A fitted model's guesses for possibly hypothetical materials (not simulated directly).

CaMg₂Sb₂(0001) deposited on SrTiO₃(110) was studied in ML-r2SCAN+rVV10 with HSE06 band edges, where its valence band step from SrTiO₃ to CaMg₂Sb₂ equals 3.3 eV.
Within ML-r2SCAN+rVV10 with HSE06 band edges, OsP₂(010) deposited on Cu₂O(110), lattice match 2 is found to have a valence band step from Cu₂O to OsP₂ of -0.1 eV.
PaOBr₃(101̄) deposited on BaI₂(100), lattice match 2 was studied in ML-r2SCAN+rVV10 with HSE06 band edges, where its valence band step from BaI₂ to PaOBr₃ equals -0.9 eV.
Within ML-r2SCAN+rVV10 with HSE06 band edges, CaPdF₆(112̄0) deposited on ScPdSb(110), lattice match 2 is found to have a valence band step from ScPdSb to CaPdF₆ of -3.6 eV.